Predictions of a model fitted to DFT for real and hypothetical materials (not first-principles results):

Calculations on a crystalline Ru3Al/a-ZrO2 gate stack, with 7 O/nm² at the interface with ML-r2SCAN (remark: a learned potential made the glass) yield a unrelaxed work of separation of 2.53 J/m².
With ML-r2SCAN, we obtain for a Hf3In/a-Al2O3 gate stack (remark: a learned potential made the glass) a unrelaxed work of separation of 2.17 J/m².
With ML-r2SCAN, we obtain for a crystalline RhW/a-ZrO2 gate stack, with 2 O/nm² at the interface (remark: a learned potential made the glass) a unrelaxed work of separation of 3.01 J/m².
Calculations on a Ba3Ca/a-ZrO2 gate stack, with 2 O/nm² at the interface with ML-r2SCAN (remark: a learned potential made the glass) yield a unrelaxed work of separation of 3.28 J/m².
With ML-r2SCAN, we obtain for an indium/a-Al2O3 gate stack (remark: a learned potential made the glass) a unrelaxed work of separation of 0.38 J/m².
Calculations on W3Sb on amorphous SiO2 with ML-r2SCAN (remark: a learned potential made the glass) yield a unrelaxed work of separation of 0.15 J/m².
Calculations on an Ag3Tc/a-Al2O3 gate stack, with 7 O/nm² at the interface with ML-r2SCAN (remark: a learned potential made the glass) yield a unrelaxed work of separation of 2.25 J/m².
With ML-r2SCAN, we obtain for a crystalline TiTaN2/a-HfO2 gate stack (remark: a learned potential made the glass) a unrelaxed work of separation of 2.10 J/m².
With ML-r2SCAN, we obtain for a crystalline AlW/a-HfSiO4 gate stack (remark: a learned potential made the glass) a unrelaxed work of separation of 1.64 J/m².
With ML-r2SCAN, we obtain for a ZrHf/a-SiO2 gate stack (remark: a learned potential made the glass) a unrelaxed work of separation of 3.23 J/m².
Calculations on a BaLa/a-Al2O3 gate stack with ML-r2SCAN (remark: a learned potential made the glass) yield a unrelaxed work of separation of 2.50 J/m².
Calculations on a WRu/a-ZrO2 gate stack with ML-r2SCAN (remark: a learned potential made the glass) yield a unrelaxed work of separation of 2.62 J/m².
With ML-r2SCAN, we obtain for crystalline Mo3TiN4 on amorphous Al2O3 (remark: a learned potential made the glass) a unrelaxed work of separation of 1.44 J/m².
Calculations on a crystalline Nb3AlN4/a-HfSiO4 gate stack with ML-r2SCAN (remark: a learned potential made the glass) yield a unrelaxed work of separation of 1.48 J/m².
With ML-r2SCAN, we obtain for crystalline W3HfC4 on amorphous SiO2 (remark: a learned potential made the glass) a unrelaxed work of separation of 0.92 J/m².
With ML-r2SCAN, we obtain for a crystalline PbMoC2/a-ZrO2 gate stack, with 4.5 O/nm² at the interface (remark: a learned potential made the glass) a unrelaxed work of separation of 2.72 J/m².
With ML-r2SCAN, we obtain for a crystalline PtW/a-ZrO2 gate stack (remark: a learned potential made the glass) a unrelaxed work of separation of 3.04 J/m².
Calculations on a BePb/a-ZrO2 gate stack with ML-r2SCAN (remark: a learned potential made the glass) yield a unrelaxed work of separation of 1.63 J/m².
With ML-r2SCAN, we obtain for a Ni3Pd/a-Al2O3 gate stack (remark: a learned potential made the glass) a unrelaxed work of separation of 1.36 J/m².
Calculations on a Sb3Ru/a-Al2O3 gate stack with ML-r2SCAN (remark: a learned potential made the glass) yield a unrelaxed work of separation of 0.16 J/m².
With ML-r2SCAN, we obtain for a crystalline NbAlC2/a-Al2O3 gate stack (remark: a learned potential made the glass) a unrelaxed work of separation of 2.40 J/m².
With ML-r2SCAN, we obtain for a Ba3Ir/a-ZrO2 gate stack, with 4.5 O/nm² at the interface (remark: a learned potential made the glass) a unrelaxed work of separation of 2.84 J/m².
With ML-r2SCAN, we obtain for a crystalline Zr3ScN4/a-Al2O3 gate stack, with 7 O/nm² at the interface (remark: a learned potential made the glass) a unrelaxed work of separation of 4.13 J/m².
With ML-r2SCAN, we obtain for a BaAl/a-Al2O3 gate stack (remark: a learned potential made the glass) a unrelaxed work of separation of 1.88 J/m².
Calculations on a crystalline Ni3Ir/a-ZrO2 gate stack, with 2 O/nm² at the interface with ML-r2SCAN (remark: a learned potential made the glass) yield a unrelaxed work of separation of 2.01 J/m².
With ML-r2SCAN, we obtain for a largely disordered BeTa/a-HfO2 gate stack (remark: a learned potential made the glass) a unrelaxed work of separation of 3.67 J/m².
Calculations on a crystalline MoAlN2/a-ZrO2 gate stack with ML-r2SCAN (remark: a learned potential made the glass) yield a unrelaxed work of separation of 2.81 J/m².
With ML-r2SCAN, we obtain for a crystalline Os3Sn/a-HfSiO4 gate stack (remark: a learned potential made the glass) a unrelaxed work of separation of 0.53 J/m².
With ML-r2SCAN, we obtain for a Zn3Tl/a-ZrO2 gate stack (remark: a learned potential made the glass) a unrelaxed work of separation of 0.52 J/m².
With ML-r2SCAN, we obtain for a Cr3Rh/a-Al2O3 gate stack, with 7 O/nm² at the interface (remark: a learned potential made the glass) a unrelaxed work of separation of 1.76 J/m².
Calculations on a crystalline zirconium/a-HfSiO4 gate stack with ML-r2SCAN (remark: a learned potential made the glass) yield a unrelaxed work of separation of 3.08 J/m².
Calculations on largely disordered Cd on amorphous Al2O3 with ML-r2SCAN (remark: a learned potential made the glass) yield a unrelaxed work of separation of 0.56 J/m².